Estimates for ideal, clean interfaces

We ran surrogate r2SCAN+rVV10 on Al(110) [Fm-3m] on Nb2C(100) [Pnma] and found that its work of separation is 3.81 J/m².
When P-3m1 Ni2In3(10-10) on P63/mmc LaSeF(10-12) is calculated with surrogate r2SCAN+rVV10 (remark: this method failed a lab check: work of separation), the work of separation is 1.2 J/m².
When IrGe(101) [Pnma] on ZrRu(110) [Pm-3m] is calculated with surrogate r2SCAN+rVV10, the work of separation is 4.1 J/m².
We ran surrogate r2SCAN+rVV10 on Fm-3m TaC(100) on C2/m NbTe2(10-1) and found that its work of separation is 0.62 J/m².
We ran surrogate r2SCAN+rVV10 on Ca4As2O(001) [I4/mmm] on ZnSe2(100) [Pa-3] and found that its work of separation is 1.57 J/m².
When CaMg2As2(0001) [P-3m1] on CaCrO4(100) [I41/amd] is calculated with surrogate r2SCAN+rVV10, the work of separation is 1.01 J/m².
When BaMoO3(100) [Pm-3m] on PbTe(100) [Fm-3m] is calculated with surrogate r2SCAN+rVV10 (remark: this method failed a lab check: work of separation), the work of separation is 0.85 J/m².
When Pm-3m YZn(111) on I-4 Ni3P(110) is calculated with surrogate r2SCAN+rVV10, the work of separation is 2.92 J/m².
When TiSi2(010) [Cmcm] on BaBiO3(010) [C2/m] is calculated with surrogate r2SCAN+rVV10 (remark: this method failed a lab check: work of separation), the work of separation is 3.52 J/m².
When Cr2AlC(0001) [P63/mmc] on Ba3P2O8(0001) [R-3m] is calculated with surrogate r2SCAN+rVV10 (remark: this method failed a lab check: work of separation), the work of separation is 0.53 J/m².
When TaN(100) [Fm-3m] on Ni3B(010) [Pnma] is calculated with surrogate r2SCAN+rVV10, the work of separation is 3.91 J/m².
When TmMg(100) [Pm-3m] on Ti2AlN(0001) [P63/mmc] is calculated with surrogate r2SCAN+rVV10, the work of separation is 3.08 J/m².